1. LaSi2 contact to diamond(001): ML-r²SCAN interfacial energy 3.6 J/m^2
2. NiAl contact to Ge(111): ML-r²SCAN interfacial energy 1.1 J/m^2
3. ScB12 contact to Si(110): ML-r²SCAN interfacial energy 1.3 J/m^2
4. Hf3Si2 contact to c-BN(001): ML-r²SCAN interfacial energy 3.3 J/m^2
5. Mo2B on InGaP2(110): ML-r²SCAN interfacial energy 1.3 J/m^2
6. Ga contact to CdTe(110): ML-r²SCAN interfacial energy 0.6 J/m^2
7. CuS2 contact to ZnTe(110): ML-r²SCAN interfacial energy 0.1 J/m^2
8. AuSb2 contact to GaN(000-1): ML-r²SCAN interfacial energy 1.5 J/m^2
9. Pt contact to SiGe(110): ML-r²SCAN interfacial energy -3.6 J/m^2
10. Ru2B3 on Ge(110): ML-r²SCAN interfacial energy 1.1 J/m^2
11. PtTe contact to O-terminated diamond(001): ML-r²SCAN interfacial energy -1.1 J/m^2
12. Sc3Si5 contact to In2AsP(110): ML-r²SCAN interfacial energy 0.1 J/m^2